Rough figures, taken from calculations and perturbed at random.

Evaluating the interfacial segregation energy relative to bulk GaAs for a substitutional Fe impurity (Al or Ga site) at the Al0.25Ga0.75As/GaAs(001) interface (incorporated dose: 1.56x10^14 at/cm2) with approximate HSE06 gives -0.07 eV.
For a substitutional Be impurity (Al or Ga site) at the Al0.5Ga0.5As/GaAs(001) interface (incorporated dose: 1.56x10^14 at/cm2), the interfacial segregation energy relative to bulk Al0.5Ga0.5As expected from approximate r²SCAN is -0.14 eV.
Within approximate r²SCAN, the interfacial segregation energy relative to bulk GaAs for In in place of Al or Ga at the interface of Al0.5Ga0.5As on GaAs(001) (0.78×10¹⁴ per cm²) comes to -0.04 eV.
Here the segregation energy from bulk Si for an interstitial H atom at the Si0.75Ge0.25-on-Si(110) interface (incorporated dose: 1.19x10^14 at/cm2) (remark: the alloy is an ordered stand-in) is given by approximate HSE06 as about 0.06 eV.
The approximate r²SCAN segregation energy from bulk Si for S in place of Ge or Si at the interface of Si0.75Ge0.25 on Si(001) (1.69×10¹⁴ per cm²) (remark: the alloy is an ordered stand-in) is about -0.11 eV.
For sulfur substituted for germanium or silicon at the interface of Si0.75Ge0.25 grown on Si(001) (incorporated dose: 1.69x10^14 at/cm2) (remark: the alloy is an ordered stand-in), the segregation energy from bulk Si at the approximate HSE06 level of theory is -0.1 eV.
We consider a substitutional Zn impurity (Al or Ga site) at the AlAs/GaAs(001) interface (incorporated dose: 1.56x10^14 at/cm2), for which the approximate r²SCAN interfacial segregation energy relative to bulk GaAs is 0.1 eV.
When Sc in place of Ga or In at the interface of In0.25Ga0.75N on GaN(0001) (0.95×10¹⁴ per cm²) (remark: a nearly equal site gives another shift) is treated with approximate r²SCAN, the interfacial segregation energy relative to bulk In0.25Ga0.75N is about -0.03 eV.
For Bi in place of As at the interface of Al0.5Ga0.5As on GaAs(001) (1.56×10¹⁴ per cm²), we find the approximate HSE06 interfacial segregation energy relative to bulk GaAs to be about 0.02 eV.
The approximate r²SCAN value of the segregation energy from bulk Si for arsenic substituted for germanium or silicon at the interface of Si0.75Ge0.25 grown on Si(110) (incorporated dose: 1.19x10^14 at/cm2) (remark: the alloy is an ordered stand-in) is about 0.03 eV.
With the approximate r²SCAN functional, the interfacial segregation energy relative to bulk Si0.75Ge0.25 for Sn in place of Ge or Si at the interface of Si0.75Ge0.25 on Si(001) (0.42×10¹⁴ per cm²) (remark: the alloy is an ordered stand-in) works out to about -0.06 eV.
With approximate r²SCAN, the segregation energy from bulk Ge for Te_Ge at the GaAs/Ge(001) heterointerface (incorporated dose: 0.78x10^14 at/cm2) is -0.16 eV.
For a system consisting of Sn in place of Ge or Si at the interface of Si0.75Ge0.25 on Si(001) (0.42×10¹⁴ per cm²) (remark: the alloy is an ordered stand-in), the approximate r²SCAN segregation energy from bulk Si is about -0.05 eV.
Estimated interfacial segregation energy relative to bulk Al0.25Ga0.75As for a substitutional In impurity (Al or Ga site) at the Al0.25Ga0.75As/GaAs(001) interface (incorporated dose: 1.56x10^14 at/cm2) (approximate r²SCAN): about 0.0 eV.
The approximate r²SCAN prediction for the interfacial segregation energy relative to bulk Si0.25Ge0.75 of Cl_i at the Ge/Si0.25Ge0.75(001) heterointerface (incorporated dose: 1.59x10^14 at/cm2) (remark: another sort of site lies lower; the alloy is an ordered stand-in) is about 0.0 eV.
Based on approximate r²SCAN, the segregation energy from bulk Si for an interstitial Li atom at the Si0.5Ge0.5-on-Si(111) interface (incorporated dose: 0.65x10^14 at/cm2) (remark: the alloy is an ordered stand-in) is estimated at 0.0 eV.
The approximate r²SCAN value of the segregation energy from bulk Ge for Bi_Ge at the GaAs/Ge(110) heterointerface (incorporated dose: 1.46x10^14 at/cm2) is -0.01 eV.
